Estimated by a model fitted to DFT

When rhombohedral Ni3C (01-12) deposited on hexagonal Zr (0001) is calculated with surrogate r²SCAN+rVV10, the ideal work of separation is 4.6 J/m2.
We ran surrogate r²SCAN+rVV10 on tetragonal CuAl2 (110) deposited on C40 TaGe2 (0001) and found that its ideal work of separation is 2.8 J/m2.
We ran surrogate r²SCAN+rVV10 on tetragonal Ni3P (100) deposited on hexagonal Mo2GaC (10-10) and found that its ideal work of separation is 2.5 J/m2.
When trigonal TiS2 (0001) deposited on orthorhombic Ag2SeO4 (001) is calculated with surrogate r²SCAN+rVV10, the ideal work of separation is 0.4 J/m2.
We ran surrogate r²SCAN+rVV10 on P42/mnm V8N(100) on F-43m NiMnSb(100) and found that its ideal work of separation is 4.2 J/m2.
When zinc-blende BeTe (110) deposited on rhombohedral CaGa2As2 (11-20) is calculated with surrogate r²SCAN+rVV10, the ideal work of separation is 0.4 J/m2.
We ran surrogate r²SCAN+rVV10 on β-Mo2N (001) deposited on trigonal TiS2 (0001) (remark: this method failed a lab check: work of separation) and found that its ideal work of separation is 1.9 J/m2.
When C15 HfMo2 (100) deposited on L12 VRh3 (100) is calculated with surrogate r²SCAN+rVV10, the ideal work of separation is 5.4 J/m2.
When Pnma Co2Si(100) on I4/mmm MoSi2(001) is calculated with surrogate r²SCAN+rVV10, the ideal work of separation is 5.1 J/m2.
When LaGaO3 (100) with a Sr (001) overlayer is calculated with surrogate r²SCAN+rVV10 (remark: this method failed a lab check: a work of adhesion's change between two substrates), the ideal work of separation is 1.6 J/m2.
We ran surrogate r²SCAN+rVV10 on fcc Pd (110) deposited on B2 HoMg (110) and found that its ideal work of separation is 4.5 J/m2.
When trigonal IrGe4 (0001) deposited on bcc Na (111) is calculated with surrogate r²SCAN+rVV10, the ideal work of separation is 1.4 J/m2.
When tetragonal Ba2OTe (001) deposited on cubic MgTe2 (100) is calculated with surrogate r²SCAN+rVV10, the ideal work of separation is 0.4 J/m2.
We ran surrogate r²SCAN+rVV10 on cubic ScAl3 (110) deposited on tetragonal HfO2 (100) (remark: this method failed a lab check: work of separation) and found that its ideal work of separation is 1.6 J/m2.
When K(110) on WC-ended W2C(110) (ζ-Fe2N structure) is calculated with surrogate r²SCAN+rVV10 (remark: this method has passed no lab check, and failed one on pairs that react), the ideal work of separation is 1.3 J/m2.
We ran surrogate r²SCAN+rVV10 on Pm-3n Mo3Ga(100) on Pmc21 InGaN2(010) [wurtzite (10-10)] (remark: this method failed a lab check: work of separation) and found that its ideal work of separation is 3 J/m2.